Machine-learning estimates, not calculations

ML-r2SCAN+rVV10 predicts that orthorhombic YCrO₃(001)/tetragonal Si₃Ge(110) [diamond structure (100)] has a work of separation of 1.65 J/m².
ML-r2SCAN+rVV10 gives Cmcm ScGe(111) on P6222 NbSi2(0001) a work of separation of 2.58 J/m².
ML-r2SCAN+rVV10 predicts that tetragonal Pt₃Ge(101)/hexagonal close-packed Os(0001) has a work of separation of 4.45 J/m².
ML-r2SCAN+rVV10 gives hexagonal Tm(10-10)/cubic SrHg(100) a work of separation of 1.97 J/m².
ML-r2SCAN+rVV10 predicts that hexagonal AlN(11-20)/tetragonal Ba₂PbO₄(110) has a work of separation of 2.03 J/m².
ML-r2SCAN+rVV10 predicts that tetragonal TiAl(101)/trigonal Se(10-10) (remark: this method failed a lab check: work of separation) has a work of separation of 3.04 J/m².
ML-r2SCAN+rVV10 predicts that P63/mmc Nb2AlC(0001) on I41/a CaWO4(101) (remark: this method failed a lab check: work of separation) has a work of separation of 1.62 J/m².
ML-r2SCAN+rVV10 gives cubic YH₂(111)/hexagonal Cr₂AlC(0001) a work of separation of 2.61 J/m².